# Machine-learning estimates for possibly hypothetical materials (not first-principles results)

gallium oxide Ga2O3 (C2/m, #12), Fe atom occupying a Ga lattice site by ML-HSE06 (remark: further charges may be stable) -> (0/-) CTL above the VBM 3.65 eV
lanthanum iron arsenide LaFe2As2 (I4/mmm, #139) by ML-r2SCAN -> predicted energy gap 0.00 eV
ZrC on 6H-SiC(0001) by ML-r2SCAN with HSE06 band edges (remark: this method failed a lab check) -> n-type Schottky barrier 1.52 eV
Hf-Nb-W-Zn compound HfNbWZn (P4mm, #99) by ML-r2SCAN -> K0 161 GPa
NaCaAlGeO5 (P2_1, #4) by ML-HSE06 -> predicted energy gap 5.16 eV
a-Sb-Te-Se-As-Si (25 at.% Te, 18 at.% Se, 14 at.% As and 9 at.% Si, balance Sb) by an ML model of a learned potential -> density 5.20 g cm⁻³
ordered YScTe0.5Se2S0.5 (I-4, #82), (103) surface by ML-r2SCAN -> surface energy γ 0.54 J/m^2
Y3NiHfN5 (P21/c) by ML-r2SCAN -> modulus of rigidity (G) 120 GPa